amorphous germanium-selenium-sulfur (28 at.% Ge, 42 at.% Se and 30 at.% S); ML-r2SCAN+rVV10 (remark: a learned potential made the glass); formation energy: -0.19 eV atom⁻¹
Rb₂MgP₂O₇ (P2₁/c), Mg and Rb on each other's sites, charge: 0; ML-DFT-r2SCAN; E_f (close antisite pair): 2.72 eV
Fm-3m SrO(100) on Fm-3m BaS(100); ML-r2SCAN+rVV10 with HSE06 band edges; valence-band offset (SrO minus BaS): -0.43 eV
TlAlAs2 (P-4m2); ML-DFT-r2SCAN; bulk modulus K: 61 GPa
Ho₂CTe (P6₃/mmc); ML-DFT-HSE06 (remark: 4f levels left out); estimated Eg: 0.00 eV
bilayer TiCl2; ML-r2SCAN+rVV10 (remark: this method failed a lab check); interlayer separation energy: 0.198 J/m2
MgTiO₃(10−14)–Pb(111) interface; ML-r2SCAN+rVV10 (remark: this method failed a lab check); work of separation (WoS): 0.43 J/m2
Y₂CuGe₃ (Fmmm); ML-r2SCAN+rVV10; ħω_p: 3.11 eV